## RuTa3(AsO4)6 (Pmm2, orthorhombic)
ML-r2SCAN+U shifted to the HSE06 gap results
refractive-index anisotropy at 589 nm: 0.03

## LiRhP2O7 (110) (P21, monoclinic), from the bulk band edges
ML-r²SCAN results
electron affinity (EA): 5.1 eV

## Ca5OF11 (P1, triclinic)
ML-r2SCAN+U results
estimated hydrostatic deformation potential of the gap (dE_g/dlnV): 0.2 eV

## Sc2Ni5AlSi2 (P4/mbm, tetragonal)
ML-r²SCAN results
vm: 3.9 km/s

## YZnAl (Imm2, orthorhombic)
ML-r²SCAN results
Debye temperature (ΘD): 417 K

## ordered Ba0.25Ca0.75S (P4/mmm, tetragonal)
ML-r2SCAN+rVV10 results
energy difference between the first and second conduction bands: 0.0 eV

## La2SeS2 (P-3m1, trigonal)
ML-r2SCAN+rVV10 shifted to the HSE06 gap results
photon energy at which the direct absorption coefficient reaches 10 μm⁻¹: 3.7 eV

## Sc4SnMoO (Cmcm, orthorhombic)
ML-r²SCAN results
highest plasma frequency ωp in any direction: 1.9 eV

## CuTi2S4 (Pm, monoclinic)
ML-r²SCAN results
energy of the lowest non-ferromagnetic order relative to the ferromagnetic state: 0 meV per magnetic atom

## Sn2BPPbW2O13 (P31, trigonal)
ML-r²SCAN results
vibrational free energy at 50 K: 78 meV per atom

## ZrCo2Ga2 (Fddd, orthorhombic)
ML-r²SCAN results
reflectivity at the bottom of the spectral dip: 45 %

## MgZn3S4 (Cm)
ML-r²SCAN results
hydrostatic charge coefficient dh (absolute value): 0.2 pC/N